Machine-learning estimates, not calculations

polar orthorhombic HfO2, vacancy-mediated Br_O (V_O partner) in charge state +1
functional: ML-predicted r2SCAN
activation energy for migration: 2.92 eV